# Surrogate-model predictions for known or invented materials (not calculations)

We ran ML-r2SCAN+rVV10 on Pt3Sn(111) on Zr-ended SrZrO3(101) (orthorhombic perovskite structure) (remark: this method failed a lab check) and found that its work of separation (WoS) is 1.31 J/m2.
We ran ML-r2SCAN+rVV10 on an Os(0001) coating on C-terminated Ti<sub>3</sub>AlC(111) (remark: this method failed a lab check) and found that its work of separation (WoS) is 5.47 J/m2.
We ran ML-r2SCAN+rVV10 on a Co(0001) coating on ZrC(001) (remark: this method failed a lab check) and found that its work of separation (WoS) is 2.95 J/m2.
We ran ML-r2SCAN+rVV10 on V(110) on Al-ended V2AlC(0001) (211 MAX structure) (remark: this method failed a lab check) and found that its work of separation (WoS) is 4.42 J/m2.
When an In(101) coating on LaInO<sub>3</sub>(010) is calculated with ML-r2SCAN+rVV10 (remark: this method failed a lab check), the work of separation (WoS) is 1.86 J/m2.
We ran ML-r2SCAN+rVV10 on a Sc(0001) coating on YVO<sub>4</sub>(110) (remark: this method failed a lab check) and found that its work of separation (WoS) is 2.76 J/m2.
When an Ir(001) coating on Ta<sub>2</sub>C(0001) is calculated with ML-r2SCAN+rVV10 (remark: this method failed a lab check), the work of separation (WoS) is 6.59 J/m2.
We ran ML-r2SCAN+rVV10 on a Cr(110) coating on LaB<sub>6</sub>(111) (remark: this method failed a lab check) and found that its work of separation (WoS) is 2.96 J/m2.
We ran ML-r2SCAN+rVV10 on Tl(0001) on HfSiO4(101) (zircon structure) (remark: this method failed a lab check) and found that its work of separation (WoS) is 0.72 J/m2.
We ran ML-r2SCAN+rVV10 on V(110) on B-ended Ta2B(001) (CuAl2 structure) (remark: this method failed a lab check) and found that its work of separation (WoS) is 5.65 J/m2.
When a Mo(110) coating on PtCoO<sub>2</sub>(11−20) is calculated with ML-r2SCAN+rVV10 (remark: this method failed a lab check), the work of separation (WoS) is 3.90 J/m2.
We ran ML-r2SCAN+rVV10 on an Al<sub>3</sub>Sc(111) coating on B-terminated NbB<sub>2</sub>(0001) (remark: this method failed a lab check) and found that its work of separation (WoS) is 3.16 J/m2.
We ran ML-r2SCAN+rVV10 on a Pt<sub>3</sub>Sn(111) coating on Sc<sub>2</sub>O<sub>3</sub>(110) (remark: this method failed a lab check) and found that its work of separation (WoS) is 1.19 J/m2.
We ran ML-r2SCAN+rVV10 on Ag(111) on InTaO4(−111) (wolframite structure) (remark: this method failed a lab check) and found that its work of separation (WoS) is 0.85 J/m2.
We ran ML-r2SCAN+rVV10 on a Li(110) coating on ZnGa<sub>2</sub>O<sub>4</sub>(001) (remark: this method failed a lab check) and found that its work of separation (WoS) is 2.01 J/m2.
We ran ML-r2SCAN+rVV10 on a Cu(111) coating on B-terminated TaB<sub>2</sub>(0001) (remark: this method failed a lab check) and found that its work of separation (WoS) is 3.24 J/m2.
When Tl(0001) on Ta-ended Ta2B(001) (CuAl2 structure) is calculated with ML-r2SCAN+rVV10 (remark: this method failed a lab check), the work of separation (WoS) is 2.24 J/m2.
When a Rh(111) coating on Li<sub>2</sub>SiO<sub>3</sub>(100) is calculated with ML-r2SCAN+rVV10 (remark: this method failed a lab check), the work of separation (WoS) is 0.64 J/m2.
We ran ML-r2SCAN+rVV10 on Cu3Au(111) on CuAlO2(01−12) (delafossite structure) (remark: this method failed a lab check) and found that its work of separation (WoS) is 1.08 J/m2.
When a Re(0001) coating on B-terminated ScB<sub>2</sub>(11−21) is calculated with ML-r2SCAN+rVV10 (remark: this method failed a lab check), the work of separation (WoS) is 5.08 J/m2.
When a NiAl(110) coating on α-cristobalite-type SiO<sub>2</sub>(001) is calculated with ML-r2SCAN+rVV10 (remark: this method failed a lab check), the work of separation (WoS) is 1.72 J/m2.
We ran ML-r2SCAN+rVV10 on a La(001) coating on TiSi-terminated Ti<sub>5</sub>Si<sub>3</sub>(10−11) (remark: this method failed a lab check) and found that its work of separation (WoS) is 2.55 J/m2.
When a Mg(0001) coating on corundum-type Ga<sub>2</sub>O<sub>3</sub>(0001) is calculated with ML-r2SCAN+rVV10 (remark: this method failed a lab check), the work of separation (WoS) is 1.72 J/m2.
We ran ML-r2SCAN+rVV10 on W(110) on Ga2O3(010) (β-gallia structure) (remark: this method failed a lab check) and found that its work of separation (WoS) is 3.05 J/m2.